A fitted model's guesses for real and hypothetical materials (not calculations):

formula & space group & case & functional & diffusion energy barrier [eV] \\
\hline
Au$_5$Pd$_4$ & C2/m, #12 & vacancy-mediated Pd self-diffusion, path: the easiest & ML-r2SCAN on a learned potential's paths & 1.13 \\
In$_3$Ni$_3$Ta$_4$ & C2/m, #12 & In$_{\mathrm{i}}$ diffusion, path: the easiest & ML-r2SCAN+rVV10 on a learned potential's paths & 0.40 \\
CrO$_8$Sc$_2$Te & Cmmm, #65 & Sc$_{\mathrm{i}}$ diffusion, ion charge: 2, path: the easiest & ML-r2SCAN+rVV10 on a learned potential's paths & 1.25 \\
O$_9$Si$_4$Sr & P$\bar{6}$c2, #188 & vacancy-mediated Sr self-diffusion, ion charge: 2, path: the easiest & ML-r2SCAN on a learned potential's paths & 2.23 \\
GaGe$_2$O$_{16}$SbTi$_4$ & Pmma, #51 & Ge$_{\mathrm{i}}$ diffusion, ion charge: 2, path: the easiest & ML-HSE06 on a learned potential's paths & 1.47 \\
GeO$_5$SiZn & Pcca, #54 & vacancy-mediated O self-diffusion, ion charge: -2, path: the easiest & ML-HSE06 on a learned potential's paths & 0.87 \\
Sc2Si3 & Fdd2 & Si migration by the vacancy mechanism, path: the easiest & ML-r2SCAN on a learned potential's paths & 0.46 \\
La$_3$SnZr$_2$ & Cmmm, #65 & La$_{\mathrm{i}}$ diffusion, path: the easiest & ML-r2SCAN on a learned potential's paths & 0.21 \\
Cu2Mo5O9 & P4/mmm & O migration by the interstitial mechanism, path: the easiest & ML-r2SCAN on a learned potential's paths & 0.81 \\
O$_4$Zn$_2$Zr & P4$_3$22, #95 & vacancy-mediated O self-diffusion, ion charge: -2, path: the easiest & ML-HSE06 on a learned potential's paths & 0.82 \\
magnesium tantalate & Pbcn, #60 & vacancy-mediated Mg self-diffusion, ion charge: 2, path: the easiest & ML-r2SCAN on a learned potential's paths & 1.75 \\
MoO2 & R3m & O migration by the interstitial mechanism, path: the easiest & ML-HSE06 on a learned potential's paths & 0.65 \\
PPd$_5$Sb & P4/mmm, #123 & vacancy-mediated P self-diffusion, path: the easiest & ML-r2SCAN on a learned potential's paths & 1.84 \\
F$_3$HgNa & Pm$\bar{3}$m, #221 & vacancy-mediated Na self-diffusion, ion charge: 1, path: the easiest & ML-r2SCAN on a learned potential's paths & 0.49 \\
BaSi3AgMo & Cmmm & Si migration by the vacancy mechanism, path: the easiest & ML-r2SCAN on a learned potential's paths & 1.01 \\
Ca3La(CN2)2F5 & Cm & Ca migration by the vacancy mechanism, charge: 2, path: the easiest & ML-HSE06 on a learned potential's paths & 0.86 \\
AgPdNbO4 & Pca21 & Nb migration by the vacancy mechanism, charge: 3, path: the easiest & ML-HSE06 on a learned potential's paths & 2.03 \\
Ca$_6$CrLa$_6$O$_{18}$Y & R$\bar{3}$, #148 & vacancy-mediated Ca self-diffusion, ion charge: 2, path: the easiest & ML-r2SCAN+U on a learned potential's paths & 1.52 \\
Cd$_3$Co$_2$O$_6$ & I4/mmm, #139 & vacancy-mediated O self-diffusion, ion charge: -2, path: the easiest & ML-HSE06 on a learned potential's paths & 0.82 \\
Nb2N & I41/amd & N migration by the vacancy mechanism, path: the easiest & ML-r2SCAN on a learned potential's paths & 2.62 \\
Ba$_3$In$_2$O$_6$ & I4/mmm, #139 & Ba$_{\mathrm{i}}$ diffusion, ion charge: 2, path: the easiest & ML-r2SCAN on a learned potential's paths & 0.66 \\
Cs$_2$P$_2$Se$_6$ & Immm, #71 & vacancy-mediated P self-diffusion, ion charge: 2, path: the easiest & ML-HSE06 on a learned potential's paths & 0.73 \\
HgS$_4$Zn$_3$ & P$\bar{4}$3m, #215 & vacancy-mediated Zn self-diffusion, ion charge: 2, path: the easiest & ML-r2SCAN on a learned potential's paths & 1.25 \\
CuNiO$_2$ & P4/nmm, #129 & vacancy-mediated O self-diffusion, ion charge: -2, path: the easiest & ML-HSE06 on a learned potential's paths & 1.26 \\